Machine-learning estimates for known or invented materials:

- ScHfSi6 (P4/mmm): ML-r2SCAN B$_0$ 117 GPa
- amorphous Hf31Mg29Al27Ta13 oxide: ML-r2SCAN+rVV10 (remark: a learned potential made the glass) formation energy E$_f$ -3.31 eV atom⁻¹
- NaTa$_{0.25}$Sb$_{0.75}$O$_3$/La$_{0.5}$Bi$_{0.5}$InO$_3$ heterojunction on LaGaO$_3$(001): an ML model of a dielectric-dependent hybrid+SOC (remark: this method failed a lab check) VBO (first layer relative to the second layer) -1.57 eV
- SiHg$_2$Te$_2$Se$_2$ (No. 36): ML-r2SCAN isotopically pure average lattice thermal conductivity at 300 K (r2SCAN, BTE) 0.46 W m⁻¹ K⁻¹